These calculated values have been blurred a little, so none is exact.

Approximate r2SCAN+rVV10 with HSE06 band edges puts the valence band lineup (GeSb₂Te₄ measured from Al₅C₃N) for the GeSb₂Te₄(0001)/Al₅C₃N(0001) heterojunction at 0.47 eV.
Our approximate r²SCAN estimate of the (0 0 1) in-plane migration barrier for Ti migration by the vacancy mechanism in TaN (P-6m2, WC-type, on Ta's site, paired with a vacancy of Ta) is 3.49 eV.
The approximate PBE0 result for the pair binding energy for C_O•••••• + N_O• -> (C_O–N_O)••••••• (> 0 is attractive) of C on O's site next to N on O's site in monoclinic HfO2 (P21/c) (remark: C_O–N_O(+7) may not be converged; the host may rearrange around C_O(+6); C_O(+6) may not be converged; a level of C_O–N_O may be missing) is about 0.4 eV.
The approximate r²SCAN number for the ε(0/1−) − E_v of Sr on Hf's site next to Y on Hf's site in HfO2 (Pca21) is 1.16 eV.
The predicted interface segregation energy with respect to a bulk-like site in GaAs for Cd replacing Al or Ga at the interface of Al₀.₂₅Ga₀.₇₅As grown on GaAs(001) (1.56 × 10¹⁴ atoms per square centimeter), using approximate HSE06, is 0.0 eV.
The approximate r2SCAN (Ansatz, on a learned potential's structure, coarse mesh) prediction for the mean segregation energy ΔE_seg per point defect of a vacancy-containing (11-24) GB in Ru (tight site vacant) is about -1.7 eV.
Approximate HSE06 puts the E(impurity at interface) − E(impurity in bulk Si) for a substitutional Mg impurity (Ge or Si site) at the Ge-on-Si(001) interface (1.69 × 10¹⁴ atoms per square centimeter) at about -1.0 eV.
Using approximate r2SCAN+rVV10 with HSE06 band edges, we find that the conduction band lineup (Ba₂MgWO₆ measured from ZnSe) for the Ba₂MgWO₆(110)/ZnSe(110) heterojunction is about -0.05 eV.
Density functional theory with approximate HSE06 puts the pair binding energy for O_S× + Vac_S× -> (O_S–Vac_S)× (> 0 is attractive) for a defect pair of a S vacancy defect and O on the S site in 2H-tungsten(IV) sulfide (P6₃/mmc) at 0.04 eV.
For reference, the approximate HSE06 pair binding energy for Fermi level at the valence band maximum (> 0 is attractive) for Mg on B's site next to N on B's site in h-BN (P63/mmc) (remark: N_B(+2) may not be converged) is 0.8 eV.
Note on a defect pair of Sc on the Hf site and S on the O site in m-hafnium(IV) oxide (remark: S_O–Sc_Hf(+5) may not be converged; a level of S_O–Sc_Hf may be missing): ε(5+/3+) − E_v with approximate r²SCAN is 0.56 eV.
